A fitted model's guesses for real and hypothetical materials (not simulated directly)

Crystal	Symmetry	Case	Theory	Remark	Result
Li6O4	P3112	-	ML-r2SCAN	-	ε_inf 2.8
LaNi2Sc4Si	P-43m	-	ML-r2SCAN	-	estimated bandgap energy 0.0 eV
Ge2Te3	P-3m1	neutral vacant Te site, μ_Te at the Te-rich limit	ML-r2SCAN	-	E_form 0.7 eV
Cs7Ca2H11	C2/m	-	ML-HSE06	-	estimated bandgap energy 3.5 eV
amorphous Hf0.57Nb0.23Ba0.2O1.92	-	-	ML-r2SCAN	a learned potential made the glass	εs 17
a-HfO2 with a Sr3V metal gate	-	-	ML-r2SCAN	a learned potential made the glass	work per unit area to separate the interface without relaxation 2.8 J/m²
molybdenum containing dissolved nitrogen at 500 kelvin	-	-	ML-r2SCAN	-	grain boundary segregation free energy -2.2 eV
gold containing dissolved gallium at 500 kelvin	-	-	ML-r2SCAN	-	grain boundary segregation free energy -0.3 eV
Sn3VNbAs3	R3m	-	ML-r2SCAN	-	shear elastic modulus 38 GPa
La2MgSiP4O15	Cmce	Al on Mg's site	ML-r²SCAN with HSE06 band edges	further charges may be stable	E(+/0) - E_VBM 5.1 eV
Ti2AlN(0001) (P63/mmc) deposited on WSe2(0001) (P63/mmc)	-	-	ML-r²SCAN+rVV10 with HSE06 band edges	this method failed a lab check	Schottky barrier to the conduction band 0.6 eV
(001)-oriented PtNiFe2 surface	I-4m2	-	ML-r2SCAN	-	workfunction 4.5 eV
Ti2InP5W3Au3	P2/m	-	ML-r²SCAN+rVV10	-	shear elastic modulus 56 GPa
(010)-oriented HgGeTe surface	Imm2	-	ML-r²SCAN+rVV10	-	workfunction 4.4 eV
AgTbRaTe3	Cmcm	Ag diffusing interstitially, ion charge: 1, path: the easiest	ML-r²SCAN+rVV10 on a learned potential's paths	-	E_mig 0.7 eV
SiGe covered by a-Nd2O3	-	-	ML-r²SCAN with hybrid band edges	a learned potential made the glass; this method failed a lab check; 4f levels left out	CBO (barrier for electrons) 1.9 eV
SrCaSi2Sn2Pd8	P-3m1	-	ML-r2SCAN	-	estimated bandgap energy 0.0 eV
Ca3ScU2O9	Cm	-	ML-r²SCAN+U	-	effective hole mass 20 m_0
Cu2In2GeSe6	C2221	Co at the Ge position	ML-HSE06	further charges may be stable	E(0/-) - E_VBM 0.2 eV
NbHfLaO6	P-31c	-	ML-r²SCAN+U	-	shear elastic modulus 58 GPa
La2RuIr3Ge4	P-4m2	-	ML-r2SCAN	-	incompressibility 155 GPa
amorphous Zr0.45Hf0.36B0.19O1.9	-	-	ML-r²SCAN with HSE06's shift	a learned potential made the glass; this method failed a lab check	estimated Tauc gap 5.3 eV
Pt2PdLaSr4N2	P-6m2	-	ML-HSE06	-	estimated bandgap energy 0.0 eV
Re(0001) coating on polar orthorhombic hafnia-type HfO2(210)	-	-	ML-r²SCAN+rVV10 with HSE06 band edges	-	Schottky barrier to the conduction band 2.5 eV
AlGaLi2S4	I-4	-	ML-r²SCAN+rVV10	-	incompressibility 51 GPa
TbMg(100) (Pm-3m) deposited on BaTe(100) (Fm-3m)	-	-	ML-r²SCAN+rVV10 with HSE06 band edges	this method failed a lab check; 4f levels left out	Schottky barrier to the conduction band 0.0 eV
Na5CaTaP4	Cc	-	ML-r²SCAN+rVV10	-	electron band mass 1.2 m_0
(111)-oriented ZnCr2O4 surface	C2/m	from the bulk band edges	ML-r2SCAN	-	E_vac − E_VBM 5.5 eV
GaMn2SrGe	P2	-	ML-r2SCAN	-	Drude plasma energy ħΩ_p 1.7 eV
amorphous silicon strontium boron oxynitride (Si0.86Sr0.1B0.04O0.13N1.167)	-	-	ML-r²SCAN+rVV10	a learned potential made the glass	E-modulus 198 GPa
CoAl(110) coating on N-terminated ε-TaN-type TaN(11−21)	-	-	ML-r²SCAN+rVV10	this method failed a lab check	work of interfacial separation per unit area 2.9 J/m²
amorphous Ca0.56Nb0.33Ti0.11O1.61	-	-	ML-r²SCAN+rVV10	a learned potential made the glass	material density 3.8 g/cm³